Surrogate-model predictions

ML-r2SCAN+rVV10 predicts that cubic LaPb₃(110) grown on cubic NaCl(100) (remark: this method failed a lab check: work of separation) has a work of separation of 0.35 J/m².
ML-r2SCAN+rVV10 predicts that P4/mbm Hf3Si2(100) on P21/c LaVO4(001) (remark: this method failed a lab check: work of separation) has a work of separation of 2.63 J/m².